Machine-learning estimates, not calculations

Compound	Space group	System	Functional	Remark	Result
SnO2	-	interstitial Pt, q = 0, rutile	ML-estimated r2SCAN	-	rate-limiting migration barrier 0.79 eV
w-AlN	-	first-neighbour pair formed by the Se_N substitutional defect and Mn substituting for Al	ML-estimated HSE06	shallow levels aren't counted	transition level below conduction band (+3/+2) 5.52 eV
α-Al2O3	-	Ge_Al-Mn_i pair	ML-estimated HSE06	-	binding energy for Ge_Al(-1) + Mn_i(0) → Ge_Al–Mn_i(-1) 1.03 eV
zinc-blende GaAs	-	nearest-neighbour configuration of a single Sn atom replacing Ga and one Cd atom in place of a host Ga atom	ML-HSE06	-	binding energy (positive if they attract) (Fermi level at the valence band's top) 0.27 eV
B1 MgO	-	one F atom in place of a host O atom with one La atom in place of a host Mg atom as its nearest neighbour	ML-HSE06	-	binding energy (Fermi level at the valence band's top) -0.48 eV
monoclinic ZrO2	-	Y at a Zr site beside In in place of one Zr atom	surrogate HSE06	-	fixed-charge binding energy (q = -2) -0.12 eV
monoclinic HfO2	-	La occupying one Hf site as a nearest neighbour of a single B atom replacing Hf	estimated HSE06	-	binding energy (attraction positive) for B_Hf(-1) + La_Hf(-1) → B_Hf–La_Hf(-2) 0.7 eV
4H-SiC	-	extra, interstitial O atom beside substitutional Zn on the C sublattice	estimated HSE06	-	energy lowering upon pairing, Zn_C(-1) + O_i(0) → Zn_C–O_i(-1) 1.1 eV
α-quartz SiO2	-	P substituting for O and a single Sn atom replacing Si on neighbouring sites	ML-estimated HSE06	-	binding energy in the neutral charge state 1.01 eV
tetragonal SrTiO3	-	germanium substituting for titanium paired with substitutional silicon on the oxygen sublattice	estimated HSE06	-	binding energy evaluated at the conduction band's bottom 0.35 eV
cubic Sc2O3	-	Se_O-Sn_Sc pair	estimated HSE06	-	binding energy of the neutral pair 0.5 eV
wurtzite GaN	P63mc	Sc_Ga-Ti_Ga pair	ML-predicted HSE06	-	fixed-charge binding energy (q = +1) 0.13 eV
ZrSiO4	I41/amd	Ti on Zr's site next to interstitial vanadium (V, which isn't a vacancy)	ML-estimated HSE06 hybrid DFT	-	complex binding energy for (Ti<sub>Zr</sub>–vanadium<sub>i</sub>)<sup>-</sup> from Ti<sub>Zr</sub><sup>-</sup> + vanadium<sub>i</sub><sup>0</sup> (isolated defects minus complex) 1.11 eV
diamond cubic Si	Fd-3m	nearest-neighbor pair of beryllium replacing a silicon atom and substitutional gold on the silicon sublattice	ML-estimated HSE06	-	equilibrium binding energy at the valence band's top 1.7 eV
CuAu-I ordered InGaAs2	P-4m2	vacancy of Ga next to interstitial Ni, an ordered alloy	estimated HSE06	-	binding energy (positive if they attract) (v_Ga(-1) + Ni_i(+1) → v_Ga–Ni_i(0)) 1.72 eV
h-BN	-	nearest-neighbour configuration of the Lu_B substitutional defect and Ti on the B sublattice	ML-estimated HSE06	-	complex binding energy, Lu_B(0) + Ti_B(+1) → Lu_B–Ti_B(+1) 0.78 eV